{"compound": "YPa3Rh2I4O22", "space_group": "P1", "system": "at 300 K", "method": "ML-r²SCAN", "isotopically pure lattice thermal conductivity [W/(m K)]": 2.28}
{"compound": "monoclinic Mg3Te2S", "space_group": "No. 9", "method": "ML-r²SCAN+rVV10", "mean lattice thermal conductivity with one isotope of each element at 300 K by the Boltzmann equation in r2SCAN [W/(m K)]": 7.5}
{"compound": "cubic AgY5S8", "space_group": "No. 216", "system": "at 300 K", "method": "ML-r²SCAN", "isotopically pure lattice thermal conductivity [W/(m K)]": 2.46}
{"compound": "monoclinic CaGe(PO4)2", "space_group": "No. 15", "system": "at 300 K", "method": "ML-r²SCAN", "isotopically pure lattice thermal conductivity [W/(m K)]": 4.1}
{"compound": "Nd3AsSe3", "space_group": "R3c", "system": "at 300 K", "method": "ML-r²SCAN+rVV10", "isotopically pure lattice thermal conductivity [W/(m K)]": 1.59}
{"compound": "monoclinic NaTl3Si2Te6", "space_group": "No. 11", "method": "ML-r²SCAN+rVV10", "mean lattice thermal conductivity with one isotope of each element at 300 K by the Boltzmann equation in r2SCAN [W/(m K)]": 0.261}
{"compound": "rhombohedral ordered Hg0.5Cd0.5S", "space_group": "No. 160", "method": "ML-r²SCAN+rVV10", "mean lattice thermal conductivity with one isotope of each element at 300 K by the Boltzmann equation in r2SCAN [W/(m K)]": 1.22}
{"compound": "KMoO2(AsO4)", "space_group": "P21/c", "system": "at 300 K", "method": "ML-r²SCAN", "isotopically pure lattice thermal conductivity [W/(m K)]": 1.08}
{"compound": "cubic ScRhTe", "space_group": "No. 216", "system": "temperature: 300", "method": "ML-r²SCAN+rVV10", "mean lattice thermal conductivity with one isotope of each element at 300 K by the Boltzmann equation in r2SCAN [W/(m K)]": 15.1}
{"compound": "cubic Ca6NbO8", "space_group": "No. 225", "system": "at 300 K", "method": "ML-r²SCAN", "isotopically pure lattice thermal conductivity [W/(m K)]": 6.5}
{"compound": "tetragonal Na5WSbS8", "space_group": "No. 81", "system": "at 300 K", "method": "ML-r²SCAN", "isotopically pure lattice thermal conductivity [W/(m K)]": 0.43}
{"compound": "tetragonal SiTe2 (silicon ditelluride)", "space_group": "No. 142", "system": "at 300 K", "method": "ML-r²SCAN+rVV10", "isotopically pure lattice thermal conductivity [W/(m K)]": 0.93}
{"compound": "orthorhombic Cs4CuGaTe4", "space_group": "No. 23", "method": "ML-r²SCAN+rVV10", "mean lattice thermal conductivity with one isotope of each element at 300 K by the Boltzmann equation in r2SCAN [W/(m K)]": 0.40}
{"compound": "BaHg3Te2Se2", "space_group": "P63mc", "method": "ML-r²SCAN+rVV10", "mean lattice thermal conductivity with one isotope of each element at 300 K by the Boltzmann equation in r2SCAN [W/(m K)]": 0.300}
{"compound": "Sr2Mg(GeO3)3", "space_group": "P31c", "system": "at 300 K", "method": "ML-r²SCAN", "isotopically pure lattice thermal conductivity [W/(m K)]": 1.67}
{"compound": "monoclinic Sr2UNpS6", "space_group": "No. 14", "system": "at 300 K", "method": "ML-r²SCAN+rVV10", "isotopically pure lattice thermal conductivity [W/(m K)]": 1.96}